I4/mmm Ca4P2O(001) on P4/nmm BiOF(001) by ML-r2SCAN+rVV10 with HSE06 band edges → Ev(film) - Ev(substrate) 3.4 eV
RuYN in Imma by ML-r2SCAN → predicted band-gap energy 0.0 eV
GdAlO₃(110) (Pnma) with a Sr₂Ta₂O₇(010) (Cmcm) overlayer by ML-r2SCAN+rVV10 (remark: this method failed a lab check) → interface separation energy 1.4 J/m2
V₇OsSc₈O₃₂ in C2 by ML-r2SCAN → electronic part of the relative permittivity (εel) 5.5
TiGa₃(001) (I4/mmm) on top of LaOCl(001) (P4/nmm) by ML-r2SCAN+rVV10 with HSE06 band edges (remark: this method failed a lab check) → n-type barrier height 1.5 eV
(100)-oriented GaNi₂Co₅ surface in Amm2 by ML-r2SCAN → electron work function 4.8 eV
Zr2CoCu2AuF18 in P-1 by ML-HSE06 → predicted band-gap energy 3.2 eV
ScSiSe3 in R-3, F on Se's site by ML-r2SCAN+rVV10 with HSE06 band edges (remark: further charges may be stable) → (+/0) CTL above the VBM 1.7 eV
(112)-oriented VZrGe surface in I4/mmm by ML-r2SCAN → electron work function 4.2 eV
non-crystalline (HfO₂)₀.₈₆₄(Y₂O₃)₀.₁₃₆ by ML-r2SCAN+rVV10 (remark: a learned potential made the glass) → density ρ 8.5 g/cm^3
ordered Si₂AgTe₀.₅Se₀.₅S₃ in I4₁/acd by ML-r2SCAN+rVV10 → average electron effective mass 1.1 m_0
HgIn(011̄2) (R3̄m) on top of ZnSe(111)A (F4̄3m) by ML-r2SCAN+rVV10 with HSE06 band edges (remark: this method failed a lab check) → n-type barrier height 1.1 eV
ScCo/BAs(001) by ML-r2SCAN with HSE06 band edges (remark: this method failed a lab check) → n-type barrier height 1.0 eV
Co in Pt at 450 K by ML-r2SCAN → free energy of grain boundary segregation 0.0 eV
LaGd2W2ClO10 in P63/m, at 300 K by ML-r2SCAN → lattice thermal conductivity κl in the absence of isotopic disorder 2.4 W/m·K
ordered BaRaAu₈Se₃.₅S₃.₅ in Pnma by ML-r2SCAN → valence-band hole effective mass 1.5 m_0
amorphous Ta54B21Zr25 by ML-r2SCAN (remark: a learned potential made the glass) → energy of formation -0.1 eV per atom
non-crystalline Sb₅₇Se₄₃ by ML-HSE06 (remark: a learned potential made the glass) → predicted Eg excluding tail states 1.4 eV
NbNa₃O₄ in I4/mmm by ML-HSE06 → predicted band-gap energy 3.3 eV
Dy₂SiO₅ in P2₁/c, 300 K by ML-r2SCAN → lattice thermal conductivity κl in the absence of isotopic disorder 2.8 W/m·K
(110)-oriented Ga₁₆Ag₁₅RbTe₂₄S₈ surface in P1 by ML-r2SCAN → specific surface energy 0.3 J/m2
Y in P6/mmm, single barium impurity atom by ML-r2SCAN → ΔH_sol (elemental solute reference) 0.9 eV
In0.9375Al0.0625As/In0.3125Al0.6875As0.75Sb0.25 on GaAs(001) by ML-HSE06+SOC (remark: this method failed a lab check) → Ev(first layer) - Ev(second layer) 0.1 eV
WN in Pnma by ML-r2SCAN, quasi-harmonic to first order → direction-averaged linear expansion coefficient αL(300 K) computed with the r2SCAN functional 5 ppm/°C
(110)-oriented AuNbTi₂ surface in I4/mmm by ML-r2SCAN → specific surface energy 2.1 J/m2
(0001)-oriented CsPaAs₂O₈ surface in P3̄m1, from the bulk band edges by ML-HSE06 → ionization potential 6.8 eV
Sr on diamond(001) by ML-r2SCAN → specific interface energy γi 3.5 J/m2
UPbRb₂O₆ in I4̄ by ML-r2SCAN+rVV10 → average lattice thermal conductivity κL at 300 K without isotope scattering (Boltzmann transport equation, r2SCAN) 2.2 W/m·K
Ag2ZnSnS4 in I-4 by ML-r2SCAN, quasi-harmonic to first order → direction-averaged linear expansion coefficient αL(300 K) computed with the r2SCAN functional 6 ppm/°C
HfBaGeO₅ in C2/c by ML-r2SCAN → ΔHf -3.0 eV per atom
Co₂Si/Si(110), with segregated In by ML-r2SCAN → specific interface energy γi 0.7 J/m2
La(CN2)Br in P21/m by ML-HSE06 → predicted band-gap energy 4.5 eV